# Surrogate-model predictions for known or invented materials (not first-principles results)

ML-r2SCAN meta-GGA gives Ca2N4AlSi3 [P-4m2] an absorptive part of the interband relative permittivity at 0.75 eV of 5.7.
ML-r2SCAN meta-GGA gives Sr₄Mg₆F₁₉ [I23] an absorptive part of the interband relative permittivity at 0.75 eV of 0.375.
ML-r2SCAN meta-GGA gives La₂Rh₃Ru₂B₄ [Fmmm] an absorptive part of the interband relative permittivity at 0.75 eV of 33.3.
ML-r2SCAN meta-GGA predicts that Mn2Ti2Ge2C [I4/mmm] has an absorptive part of the interband relative permittivity at 0.75 eV of 35.4.
ML-r2SCAN meta-GGA predicts that Mg₅Ag₄Ga₄ [I4/m] has an absorptive part of the interband relative permittivity at 0.75 eV of 95.
ML-r2SCAN meta-GGA predicts that LaRu₂Al₄Ge [Pmm2] has an absorptive part of the interband relative permittivity at 0.75 eV of 34.2.
ML-r2SCAN meta-GGA gives Ni₂Pt₅Ga [Pbam] an absorptive part of the interband relative permittivity at 0.75 eV of 79.
ML-r2SCAN meta-GGA gives La₁₂Al₃In₉Ga₈ [Cmcm] an absorptive part of the interband relative permittivity at 0.75 eV of 39.6.
ML-r2SCAN meta-GGA gives Dy2NpAg6 [P-1] an absorptive part of the interband relative permittivity at 0.75 eV of 50.5.
ML-r2SCAN meta-GGA predicts that Au₃Pd₃Sn₂ [Pmmm] has an absorptive part of the interband relative permittivity at 0.75 eV of 38.1.
ML-r2SCAN meta-GGA gives YRh4Al8 [I4/mmm] an absorptive part of the interband relative permittivity at 0.75 eV of 57.
ML-r2SCAN meta-GGA predicts that W₇TcSi₂ [C2] has an absorptive part of the interband relative permittivity at 0.75 eV of 55.